Machine-learning estimates, not calculations

formula	space group	system	theory	remark	(0/+1) defect level above the top of the valence band [eV]
diamond cubic Si	Fd-3m, no. 227	palladium–bismuth complex (Pd_Si–Bi_Si)	ML-predicted hybrid DFT (HSE06)	shallow levels aren't counted	0.5